Figure 3. Structure of Sr2TbPaO6 (space group Fm-3m, No. 225), whose ML-estimated average atomic volume is 15.66 Å³ per atom.